Within ML-r2SCAN meta-GGA, orthorhombic ScRuN (Amm2) is found to have a formation energy of -1.12 eV per atom. orthorhombic Ca3In2B8Te4Se14 (I2_12_12_1) was studied in ML-r2SCAN meta-GGA, where its mean electron effective mass equals 0.73 electron masses. Within ML-r2SCAN+rVV10, orthorhombic thallium(III) selenide (Tl2Se3) (Fdd2) is found to have an estimated band gap of 0.66 eV. Within ML-r2SCAN+rVV10, Rb3Y2ScTe6O24 (Amm2) is found to have an estimated band gap of 2.02 eV. Within ML-r2SCAN meta-GGA, amorphous Ge22Si16Te52S10 (at.%) (remark: a learned potential made the glass) is found to have a static dielectric constant of 15.1. HfN on Si(110), with segregated Se was studied in ML-r2SCAN with HSE06 band edges (remark: this method failed a lab check), where its electron barrier equals 0.40 eV. Within ML-HSE06+SOC, InxGa1−xSb (x = 0.0625)/GaSb grown on InP(001) (remark: this method failed a lab check) is found to have a hole barrier from the first layer into the second of 0.03 eV. Within ML-r2SCAN+rVV10, amorphous Ge39Te28Se11S22 (at.%) (remark: a learned potential made the glass) is found to have a density of 4.49 g/cm³.